Within ML-r2SCAN, a neutral zirconium vacancy in LaZrNi2As2 (P-3m1) (zirconium-rich environment) is found to have a formation energy of 2.44 eV.